Estimates, from a fitted model

Columns: ML-estimated band gap [eV]; ML-estimated volume modulus [GPa]
In2FeS3.52Se0.48 = 1.3 53
Li2Al2HgSe5 = 2.6 43
Dy2Be2SiO7 = 6.9 180
Cu5(BO3)3F = 2.4 100
Pb3Tl2Se2 = 0.24 29
Li0.9Na0.1Ag3TiSe4 = 1.7 35
ZnAgSbS4 = 1.9 33
Cs2AgBi0.46Sb0.54Br6 = 2.1 23
CdGeBN3 = 3.1 180
AlBr = 2.1 19
Cs4Ge3Se14 = 2.0 13
H4PdBr2O8 = 2.3 18
InGa0.05Al0.95F6 = 8.0 24
Sb0.92Bi0.08SI = 1.8 20
MgSn2S4 = 1.5 39
F-43m Zn0.9Cd0.1Se = 2.5 62